| formula | space group | case | theory | remark | IP [eV] |
|---|---|---|---|---|---|
| Mg₂GaSbN₄(110) slab | Pmn2₁, No. 31 | from the bulk band edges | ML-HSE06 | - | 5.66 |
| Cu₂InGaTe₄(001) slab | I4̄2m, No. 121 | from the bulk band edges | ML-HSE06 | - | 4.88 |
| Ba2SiO2Se2 | P21/m | (10-1) surface, from the bulk band edges | ML-HSE06 | - | 4.65 |
| YIn₂GaS₆(111̄) slab | C2/c, No. 15 | from the bulk band edges | ML-r²SCAN+rVV10 | - | 6.49 |
| Ba3ZnNb2O9 | P-3m1 | (01-12) surface, from the bulk band edges | ML-HSE06 | - | 6.52 |
| Mg₃Cd₂Te₄S(010) slab | Cm, No. 8 | from the bulk band edges | ML-r²SCAN+rVV10 | - | 5.85 |
| C₉H₉CuNO₂S(1̄11) slab | P1̄, No. 2 | from the bulk band edges | ML-HSE06 | - | 5.91 |
| Li2CoCuO4 | P-1 | (01-1) surface, from the bulk band edges | ML-HSE06 | - | 6.43 |
| SrDy2PdO5 | P4/mbm | (101) surface, from the bulk band edges | ML-HSE06 | 4f levels left out | 5.41 |
| K₃NiGaO₆(010) slab | C2/c, No. 15 | from the bulk band edges | ML-r²SCAN+U | - | 3.78 |
| CaY2HfSe6 | Pmn21 | (110) surface, from the bulk band edges | ML-HSE06 | - | 6.00 |
| CaLu₂O₄(010) slab | P1̄, No. 2 | from the bulk band edges | ML-HSE06 | - | 5.60 |
| Na4SeS | Pnma | (001) surface, from the bulk band edges | ML-r2SCAN | - | 3.90 |
| Mg₂HgS₃(100) slab | Cmc2₁, No. 36 | from the bulk band edges | ML-r2SCAN | - | 6.63 |
| Si₂BAs(112̄0) slab | R3m, No. 160 | from the bulk band edges | ML-HSE06 | - | 5.14 |
| Ag2BeMnO4 | P2/m | (11-1) surface, from the bulk band edges | ML-r²SCAN+U | - | 5.44 |
| LaSc₃Te₆(301̄) slab | P2₁/m, No. 11 | from the bulk band edges | ML-r2SCAN | - | 5.20 |
| SnSb₂Te₄(101̄4) slab | R3̄m, No. 166 | from the bulk band edges | ML-HSE06 | - | 4.46 |
| Sr₂PbTeSe₂(213̄0) slab | P6₃mc, No. 186 | from the bulk band edges | ML-r²SCAN+rVV10 | - | 4.47 |
| chromia (Cr₂O₃) | R3̄c, No. 167 | (123̄2) facet, from the bulk band edges | ML-r2SCAN | - | 5.86 |
| antimony telluride (Sb₂Te₃) | P1̄, No. 2 | (001) facet, from the bulk band edges | ML-r²SCAN+rVV10 | - | 4.80 |
| Ca₃Sc₂O₆(101) slab | I4/mmm, No. 139 | from the bulk band edges | ML-r2SCAN | - | 4.72 |
| NaMo6Cl13 | P-1 | (01-1) surface, from the bulk band edges | ML-HSE06 | - | 7.01 |
| NaZnMoF6 | P-31c | (10-10) surface, from the bulk band edges | ML-HSE06 | - | 6.29 |